Approximate values from a learned model for known or invented materials

ML-r²SCAN shifted to the HSE06 gap run on orthorhombic rubidium tellurate [Pnma] finished: α_dir(589 nm) = 0 per μm
ML-r²SCAN+rVV10 shifted to the HSE06 gap run on orthorhombic gallium silver mercury chloride GaAgHg₄Cl₁₁ [Pccn] finished: α_dir(589 nm) = 2 per μm
ML-r²SCAN shifted to the HSE06 gap run on orthorhombic O₁₀PbS₃ [Pbcn] finished: α_dir(589 nm) = 0 per μm
ML-r²SCAN+U shifted to the HSE06 gap run on triclinic Ge₈S₃₀Sr₁₃ [P1̄] finished: α_dir(589 nm) = 0 per μm
ML-r²SCAN shifted to the HSE06 gap run on monoclinic LaSTeV [P2₁/c] finished: α_dir(589 nm) = 23 per μm
ML-r²SCAN shifted to the HSE06 gap run on orthorhombic lithium tantalum oxide LiTa₃O₈ [Ibam] finished: α_dir(589 nm) = 0 per μm
ML-r²SCAN+rVV10 shifted to the HSE06 gap run on monoclinic Ga₂Mg₂N₅P [Cc] finished: α_dir(589 nm) = 0 per μm
ML-r²SCAN shifted to the HSE06 gap run on orthorhombic KN₈Si₄TaW [Pmc2₁] finished: α_dir(589 nm) = 2 per μm
ML-r²SCAN shifted to the HSE06 gap run on tetragonal lithium magnesium thallium fluoride LiMgTlF₆ [P4₂nm] finished: α_dir(589 nm) = 0 per μm
ML-r²SCAN shifted to the HSE06 gap run on monoclinic As₂O₁₁SiTi₂ [C2/m] finished: α_dir(589 nm) = 0 per μm
ML-r²SCAN shifted to the HSE06 gap + spin-orbit coupling run on trigonal Fr₂SeTe₃Y₂ [P3m1] finished: α_dir(589 nm) = 0 per μm
ML-r²SCAN shifted to the HSE06 gap run on monoclinic AgGe₂O₇Th [C2] finished: α_dir(589 nm) = 0 per μm